None of the values below was calculated or measured; each is a machine-learned estimate of what the named method would yield. Some random noise has been added.

The entry for an interface holding 1.2e15 atoms/cm² of Cl between Re(0001) and TaN-ended ε-TaN-type TaN(11-21) (remark: not checked against measurements) records the ML-r2SCAN work of separation after relaxation as 1.6 J/m².
Modelling the CuAu(101)/YOF(0001) (rhombohedral oxyfluoride structure) boundary decorated with 1/3 ML of B (remark: this method failed a lab check: a work of adhesion's change between two substrates) with ML-r2SCAN+rVV10, one finds that the relaxed work of separation (impurity left on the energetically preferred surface) is 0.6 J/m2.
For a system consisting of TiO2-ended SrTiO3(001) (cubic perovskite structure) covered first with a sheet density of 1.3e15 N atoms per cm² and then with Ta(110) (remark: this method failed a lab check: a work of adhesion's change between two substrates), the ML-r2SCAN+rVV10 relaxed work of adhesion is about 1.1 J/m2.
ML-r2SCAN puts the relaxed separation work (lower of the values for leaving the impurity on the film or on the substrate) for the Bi(0001)-on-MnP-type NiSi(210) interface carrying 4.3 atoms of C per square nanometre (remark: not checked against measurements) at 0.7 J/m².
The ML-r2SCAN+rVV10 prediction for the relaxed work of adhesion of the Rh(111)-on-α-cristobalite-type SiO2(111) interface carrying 8.6e14 B atoms per square centimetre (remark: this method failed a lab check: a work of adhesion's change between two substrates) is 1.4 J/m2.
What does ML-r2SCAN give for the relaxed work of separation (impurity left on the energetically preferred surface) of ZrO2(110) (polar orthorhombic hafnia structure) covered first with an amount of Cl equivalent to 0.91 ML and then with W(110) (remark: not checked against measurements)? 0.49 J/m2.
For the Sn(100)/lithium niobate-type LiNbO3(11-20) interface after the addition of B impurities at 8.2e14 cm⁻² (remark: this method failed a lab check: a work of adhesion's change between two substrates), the work of separation (relaxed, with the impurity staying on whichever surface gives the lower energy) expected from ML-r2SCAN+rVV10 is 0.56 J/m2.
With ML-r2SCAN, the work of separation (relaxed, with the impurity staying on whichever surface gives the lower energy) for Ru(0001) in contact with B-ended HfB2(0001) (aluminium diboride structure) across an interface containing 11.8 B atoms per square nanometre (remark: not checked against measurements) is 3.04 J/m².
Modelling Nb(110) deposited over 0.92 ML of Zr on β-YF3-type YF3(010) (remark: not checked against measurements) with ML-r2SCAN, one finds that the relaxed separation work is 0.7 J/m².
Evaluating the relaxed interfacial work of separation for TiN(001) (rock salt structure) covered first with 7.5e14 Al atoms per square centimetre and then with Ir(001) (remark: not checked against measurements) with ML-r2SCAN gives 1.4 J/m2.
The ML-r2SCAN+rVV10 functional places the work of adhesion (energy per area to part the interface into relaxed surfaces, leaving the impurity where the energy is lower) for the TiAl(101)/TaN-ended ε-Fe2N-type Ta2N(11-21) stack with F at 12.7 atoms per nm² between the layers (remark: this method has passed no lab check, and failed one on pairs that react) at 1.0 J/m2.
For the Ag(001)/Ta-ended TaN(0001) (ε-TaN structure) stack with 2.6 atoms of F per square nanometre between the layers (remark: this method has passed no lab check, and failed one on pairs that react), the impurity-modified work of separation at the ML-r2SCAN+rVV10 level of theory is about 2.0 J/m2.
This section concerns Ti-ended Mn5Si3-type Ti5Si3(0001) coated with W(110), with a sheet density of 6.3e14 H atoms per cm² at the boundary (remark: this method has passed no lab check, and failed one on pairs that react), whose relaxed work of separation in ML-r2SCAN+rVV10 is 3.2 J/m2.
Method: ML-r2SCAN+rVV10; property: work of separation (relaxed, with the impurity staying on whichever surface gives the lower energy); structure: the Pt(111)/wolframite-type InTaO4(-111) boundary decorated with a sheet density of 4.9e14 H atoms per cm² (remark: this method failed a lab check: a work of adhesion's change between two substrates); value: 1.0 J/m².
When the interface between Al3Sc(111) and NbB(010) (CrB structure) containing B at 0.38 monolayer coverage (remark: not checked against measurements) is treated with ML-r2SCAN, the relaxed work of separation (impurity left on the energetically preferred surface) is about 3.2 J/m2.
We consider Cu(001) bonded to MnP-type NiSi(011) with 9.8 F atoms per square nanometre in between (remark: not checked against measurements), for which the ML-r2SCAN relaxed interfacial work of separation is 0.1 J/m2.
